These calculated values have been blurred a little, so none is exact.

Turning to a complex of a C-on-O substitution and a Mg-on-Zr substitution (CO–MgZr) in baddeleyite (O2Zr), the approximate DFT (r2SCAN) lowest energy found relative to the nearest pair (charge -4, 4.4 Å apart) amounts to -1.1 eV.
With approximate DFT (r2SCAN), the lowest energy found relative to the nearest pair (charge +1, 4.64 Å apart) for a complex of a Sr-on-La substitution and a missing O atom (SrLa–VO) in rhombohedral perovskite AlLaO3 is -0.07 eV.
Using approximate hybrid DFT (HSE06), we find that the binding energy (positive if they attract) (v_B(-1) + v_N(+1) → v_B–v_N(0)) for a boron–nitrogen divacancy (VB–VN) in c-BN (remark: v_N can rearrange into a lower defect) is 3.13 eV.
For Cu in an interfacial interstitial site of the Si0.5Ge0.5/Si(001) heterostructure (areal density 1.69 × 10¹⁴ cm⁻²) (remark: another sort of site lies lower; the alloy is an ordered stand-in), approximate hybrid DFT (HSE06) gives the partition energy (inside Si0.5Ge0.5 less inside Si) as 0.11 eV.
With exchange and correlation described by approximate DFT (r2SCAN), the top of the highest hop in which the guest moves for vacancy-mediated Mn diffusion on the Ir sublattice in Ir is about 0.7 eV.
With exchange and correlation described by approximate r2SCAN (VASP, relaxed), the segregation energy from the bulk for P_Si at the a-Ti0.62(Si,Ge)0.38/Si0.5Ge0.5 contact (sample 2, plane 2, site 3, neighbors: 1 Ti, 2 Ge, 2 Si) is -0.54 eV.
Method: approximate r2SCAN+rVV10 with HSE06 band edges; property: electron barrier from the lower sheet into the upper; structure: a bilayer with MoSe2 on top of PbFI; value: 0.44 eV.
The table lists the approximate hybrid DFT (HSE06) metastable transition level above valence band (+1/0) for In on Sn's site next to a vacancy of O in alpha-SnO (P4/nmm) as 1.02 eV.
Based on approximate hybrid DFT (HSE06), the migration barrier (along [0 0 1]) for migration of the B interstitial in ordered ferroelectric HfO4Zr (1- charge state) is estimated at 1.9 eV.
Turning to a complex of a Ge-on-In substitution and a Ti-on-In substitution (GeIn–TiIn) in bixbyite In2O3, the approximate DFT (r2SCAN) binding energy (positive if they attract) (Ge_In(+1) + Ti_In(+1) → Ge_In–Ti_In(+2)) amounts to about -0.17 eV.
According to approximate hybrid DFT (HSE06), the migration barrier (in all three dimensions) for Ru migration by the interstitial mechanism in TiO2 (I41/amd, anatase, charge +2) equals 1.95 eV.
When Cl migration by the vacancy mechanism in LiTaO3 (R3c, rhombohedral, on O's site, paired with a vacancy of O, charge +3) (remark: The guest and the vacancy have formal charges of one sign, so they may repel, and be kept together only by the definition) is treated with approximate hybrid DFT (HSE06), the migration barrier (within the (0 0 1) plane) is 1.32 eV.
The approximate DFT (r2SCAN) number for the lowest energy found relative to the nearest pair (charge +3, 3.43 Å apart) of Si on Al's site next to a vacancy of O in α-Al2O3 (R-3c) (remark: Si_Al–v_O can rearrange into a lower defect) is -0.08 eV.
Turning to a bilayer with MoSeS on top of MoS2 (remark: this method failed a lab check: barrier for holes), the approximate r2SCAN+rVV10 with HSE06 band edges hole barrier from the lower sheet into the upper amounts to about 0.32 eV.
In approximate r2SCAN+rVV10 with HSE06 band edges, the conduction offset (film less substrate) associated with a film of MnSe(100) [Fm-3m] on ZnSnP2(110) [I-42d] is 0.44 eV.
